Calculated results with some random noise added

Crystal; Case; Theory; Remark; Result
4H-silicon carbide; Al substituting for Si next to Al substituting for Si; approximate HSE; -; binding energy (EF at midgap, positive if bound) -0.15 eV
alpha-quartz silica; Li interstitial next to B substituting for Si; approximate HSE; "the host may rearrange around B_Si–Li_i(-2); some electrons of B_Si–Li_i(-2) may be the host's own; B_Si–Li_i(-2) may not be converged"; charge-state transition level (0/-2) referenced to the VBM 7.24 eV